SrSnO3/NaTaO3 heterojunction (substrate: Sr0.5Pb0.5HfO3(001)) by an ML model of a dielectric-dependent hybrid with spin–orbit coupling (remark: this method failed a lab check) -> E_c(NaTaO3) - E_c(SrSnO3) 0.26 eV
V2HfS7 (Pa-3, cubic), interstitial hydrogen atom (H(i)) by ML-r2SCAN with HSE06 band edges (remark: further charges may be stable) -> (+/0) CTL above the VBM 1.06 eV